In0.1875Al0.5625Ga0.25Sb/In0.0625Al0.3125Ga0.625Sb on a (001) In0.875Al0.125As substrate; ML-HSE06+SOC (remark: this method failed a lab check); VBO (In0.1875Al0.5625Ga0.25Sb relative to In0.0625Al0.3125Ga0.625Sb) -0.08 eV
tetragonal KReO4 (I41/a, #88); ML-HSE (remark: without LO-TO splitting); ω_max(Γ) 1013 cm⁻¹
cubic Sc3AsPt (Pm-3m, #221); ML-r²SCAN; elastic shear modulus 42.1 GPa
tetragonal CaAgAs (I41md, #109); ML-r²SCAN; enthalpy of formation -0.79 eV/atom
monoclinic YAgW2O8 (C2/m, #12); ML-r2SCAN+U (remark: without LO-TO splitting); ω_max(Γ) 939 cm⁻¹
monolayer WSSe (Se side down) on RhTe2; ML-r2SCAN+rVV10 with HSE06 band edges (remark: this method failed a lab check); E_c − E_F at the interface 1.48 eV
Bi2Te2Se (R-3m), F on Te's site; ML-r2SCAN+rVV10 with HSE06 band edges (remark: further charges may be stable); (1+/0) charge transition level above the VBM 0.69 eV
monoclinic C5H13NO (P21, #4), (010) slab, from the bulk band edges; ML-r²SCAN; ionisation energy 5.68 eV
trigonal Al3Zn3Te8 (P-3, #147); ML-r²SCAN; enthalpy of formation -0.48 eV/atom
monoclinic CsKHfO3 (C2/c, #15); ML-r²SCAN; effective mass of holes 3.5 mₑ
rhombohedral SrCdInTaO6 (R3, #146); ML-HSE; enthalpy of formation -2.34 eV/atom
orthorhombic GdPaTe4 (Imm2, #44); ML-r²SCAN; predicted bandgap energy 0.00 eV
cubic Rb4SrMgBr8 (F-43m, #216); ML-r2SCAN+rVV10; predicted bandgap energy 4.42 eV
monoclinic CsAcTiS4 (P21/m, #11), neutral cesium vacancy, Cs-rich chemical potentials; ML-r2SCAN+rVV10; formation energy 4.62 eV
La4Ti2Al2Se5S5 (Cmc21); ML-r²SCAN; effective mass of holes 3.7 mₑ
triclinic NaSr2Ge3O8(OH) (P-1, #2), temperature: 300; ML-r²SCAN; average lattice thermal conductivity κ_L at 300 K without isotope scattering (Boltzmann transport equation, r2SCAN) 2.03 W m-1 K-1
cubic Ga8Co9Ni3Ir12 (Pm-3, #200), (111) slab; ML-r²SCAN; surface energy γ 2.17 J/m²
tetragonal K2BeSnTe4 (I-42m, #121), (110) slab; ML-r²SCAN; ionisation energy 3.38 eV
orthorhombic Rb2CdSnTe4 (Fddd, #70); ML-r2SCAN+rVV10; enthalpy of formation -0.74 eV/atom
MoSi2(101)/SrCl2(110); ML-r2SCAN+rVV10 with HSE06 band edges (remark: this method failed a lab check); E_c − E_F at the interface 3.08 eV
cubic Sr3N2 (Ia-3, #206); ML-HSE; ε_∞ 5.41
hexagonal Th5C2N4 (P63cm, #185), (10-10) slab; ML-r²SCAN; ionisation energy 2.90 eV
monoclinic Cu2MnSnSSe3 (Cm, #8); ML-r2SCAN+rVV10; effective mass of holes 0.99 mₑ
CsHoS2 (R-3m); ML-r²SCAN (remark: without LO-TO splitting); ω_max(Γ) 277 cm⁻¹